Estimates, from a fitted model

For each compound: ML-estimated bulk modulus [GPa]; ML-estimated energy of formation [eV/atom]; ML-estimated volume per atom [Å³]; ML-estimated thermal conductivity [W/(m K)]; ML-estimated α_L [ppm/K]
Y0.99La0.01As0.994P0.006O4: 140, -2.72, 13.0, 9.8, 5.4
Sb2TeI: 32, -0.16, 35, 0.74, 20.0
Al0.8Co6.32Ti0.66W0.22: 190, -0.18, 11.8, 16.8, 11.4
RbTmSe2: 41, -1.96, 29, 2.29, 16.2
Rb3CsH4: 10, -0.27, 28, 1.61, 29.2
Cu0.92Mn0.08O: 140, -0.88, 10.5, 4.01, 8.7
P2Re: 220, -0.47, 14.4, 22.4, 6.1
Si0.92Ge0.08O2: 45, -3.05, 12.8, 4.28, 11.7
Bi2BaFe2O7: 80, -1.80, 14.7, 2.15, 9.6
TiAlCoC: 160, -0.54, 11.9, 27.9, 9.8
BaMg4Ga4S11: 51, -1.39, 22, 1.38, 10.1
Co3B7ClO13: 170, -2.32, 9.1, 7.7, 7.9
HoAlSe: 74, -1.35, 22, 12.4, 12.7
La2N3: 100, -1.25, 16.7, 3.09, 12.1
Sb2Mo (#140): 120, -0.09, 21, 8.5, 11.2
Sm2SnS5: 80, -1.67, 21, 1.41, 12.9